Rough figures, taken from calculations and perturbed at random

The 1NN complex of Mg occupying one Ga site with Mg at a site normally held by Ga in hexagonal GaN was studied in approximate HSE06, where its binding energy with pair and constituents neutral equals 0.2 eV.
The nearest-neighbour configuration of a vacancy left by a missing O atom and the V_Ge defect in quartz-type GeO2 was studied in approximate HSE06 (remark: v_Ge–v_O can rearrange into a lower defect; v_Ge can rearrange into a lower defect), where its fixed-charge binding energy for v_Ge(-2) + v_O(0) → v_Ge–v_O(-2) equals 3.13 eV.
Within approximate HSE06, In_int(+1) in CdTe (zinc-blende) is found to have a long-range migration barrier (in all three dimensions) of 0.69 eV.
Within approximate HSE06, a complex of silicon on the zirconium site and a hydrogen atom at an interstitial site in monoclinic ZrO2 is found to have a binding energy (Fermi level at mid-gap) of 0.44 eV.
Within approximate HSE06, substitutional Cl on the Te site with the P-on-Te substitution as its nearest neighbour in ZnTe (space group F-43m) (remark: the host may rearrange around Cl_Te–P_Te(-2)) is found to have a E(0/-2) − E_VBM of 2.33 eV.
Within approximate HSE06, the 1NN complex of the Mo-on-In substitution with one Al atom in place of a host In atom in bixbyite In2O3 (space group Ia-3) is found to have a transition level for +2/+1 relative to the VBM of 2.28 eV.
A single Li atom replacing Zn immediately neighbouring an empty Zn lattice site in wurtzite ZnO was studied in approximate HSE06 (remark: Li_Zn probably holds its hole too weakly here), where its binding energy (positive if they attract) (Fermi level at the conduction band's bottom) equals -1.08 eV.
Within approximate HSE06, a vacancy left by a missing La atom as a nearest neighbour of the N_O substitutional defect in rhombohedral LaAlO3 (space group R-3c) is found to have a thermodynamic charge transition level (+2/+1) from the valence band of 0.98 eV.
Vacancy-mediated N diffusion in HfO2 (space group P21/c) (monoclinic, on O's site, paired with a vacancy of O, charge +1) was studied in approximate HSE06, where its energy barrier for diffusion (excluding formation) (along [1 -1 0]) equals 2.41 eV.
Within approximate r2SCAN, Pt migration by the vacancy mechanism in W (space group Im-3m) (bcc, on W's site, paired with a vacancy of W) is found to have a migration enthalpy (in all three dimensions) of 2 eV.
F in place of one O atom next to a missing Mg atom in MgO (space group Fm-3m) was studied in approximate HSE06, where its binding energy of the complex formed via F_O(+1) + v_Mg(0) → F_O–v_Mg(+1) equals 0.53 eV.
Within approximate HSE06, a complex of substitutional Cl on the S sublattice and N substituting for S in tungstenite (WS2) (space group P63/mmc) is found to have a binding energy (positive if they attract) (between neutral defects) of 1.24 eV.